Estimates for ideal, clean interfaces

rhombohedral CaCN$_{2}$(11$\bar{2}$0)/orthorhombic SrHfO$_{3}$(001) | surrogate r2SCAN+rVV10 | work of separation (WoS) 1.4 J/m2
orthorhombic Sr$_{2}$Nb$_{2}$O$_{7}$(010)/trigonal BaZnO$_{2}$(01$\bar{1}$2) | surrogate r2SCAN+rVV10 | work of separation (WoS) 1 J/m2